According to ML-r2SCAN+rVV10, monoclinic Na₂Zn₂Ga₂Se₆S [C2/m, no. 12] has an incompressibility of 32 GPa.

At the ML-r2SCAN meta-GGA level, an IrO₂/AlGaN₂(0001̄) Schottky contact shows a specific interface energy γi of -2.6 J/m^2.